Te4Se in P3121 was studied in ML-r2SCAN+rVV10, where its c-axis electron effective mass equals 0.200 m_e.

Ag<sub>2</sub>HfSe<sub>3</sub> in C2/m was studied in ML-r2SCAN shifted to the HSE06 gap, where its E<sub>onset</sub> (direct absorption, α = 1/μm) equals 1.90 eV.